Approximate values: calculated results with some random noise added.

Entry for a Σ3(112) grain boundary in Mo with O for its roomy atom, in a 2-fold cell: approximate r²SCAN (Ansatz, relaxing) segregation energy per defect = 0.2 eV.
With exchange and correlation described by approximate DFT-r2SCAN, the segregation energy per defect for the Mo Σ9(114) GB with O and C interstitials at sites 1 and 3, respectively is about -1.71 eV.
Q: What is the approximate r²SCAN (VASP, on a learned potential's structure, cutoff ev: 450, mesh ang: 32, semicore: True) segregation energy per defect for a (11-21) grain boundary in Ru with C in hole 1? A: -0.67 eV.
System: a Σ7(123) grain boundary in Ir with Cl for its tight atom; functional: approximate DFT-r2SCAN; segregation energy per defect: about -2.0 eV.
As for the C-decorated Cu Σ5(310) grain boundary (one C atom in each of interstitial voids 1 and 3), the segregation energy per defect with approximate LDA (VASP, on a learned potential's structure) comes out at about -0.35 eV.
For a Σ11(113) grain boundary in Mo with C in hole 1 and S in hole 3 and its roomy atom taken out, the segregation energy per defect expected from approximate LDA (Quantum ESPRESSO, on a learned potential's structure) is about -1.17 eV.
For the segregation energy per defect of a (10-14) grain boundary in Ru with O in hole 1, approximate HSE06 (Ansatz, on a learned potential's structure, coarse mesh) yields about -2.44 eV.
